Surrogate-model predictions

We ran estimated r2SCAN+rVV10 on cubic NdCd(100) on tetragonal CuAu(001) and found that its work of separation per unit area is 3.1 J/m^2.